Surrogate-model predictions for real and hypothetical materials (not first-principles results).

Calculations on Y on AlGaN2(000-1) with ML-r2SCAN meta-GGA yield an interface energy of -2.0 J/m².